Surrogate-model predictions

ML-HSE06 predicts that the Ca_Sn-Mg_Sn pair in rutile SnO2 (remark: shallow levels aren't counted) has a position of the -3/-4 level above the VBM of 2.7 eV.

surrogate HSE06 predicts that a V_Ga vacancy next to a V_Ga vacancy in zinc-blende GaP [F-43m] (remark: shallow levels aren't counted) has a (-3/-4) level measured from the valence band maximum of 1.56 eV.

ML-HSE06 gives the Al_Ti-P_O pair in tetragonal SrTiO3 a binding energy (positive if they attract) (Fermi level at the conduction band's bottom) of 0.03 eV.

ML-HSE06 gives the Mo_In-K_i pair in c-In2O3 a charge-neutral pair binding energy of -0.3 eV.

ML-predicted HSE06 gives the P_O-C_i pair in hexagonal GeO2 (remark: shallow levels aren't counted) a transition level for +3/+2 relative to the VBM of 1.25 eV.

ML-estimated HSE06 gives a complex of Be on the Hf site and Si in place of one Hf atom in HfO2 [Pca21] a defect-pair binding energy for Be_Hf(0) + Si_Hf(+1) → Be_Hf–Si_Hf(+1) of 1.32 eV.

ML-estimated HSE06 predicts that S in place of one C atom paired with a Cu atom at an interstitial site in diamond (C) has a pair binding energy at total charge +3 of -2.4 eV.

ML-estimated HSE06 predicts that C on F's site next to interstitial H in fluorite CaF2 has a stabilization energy of the pair in C_F(-1) + H_i(+1) → C_F–H_i(0) of 3.42 eV.